Learned estimates of DFT results for real and hypothetical materials (not first-principles results):

SrSc2Pt9 (P4/mmm)
functional: ML-DFT (r2SCAN)
bulk modulus B: 186 GPa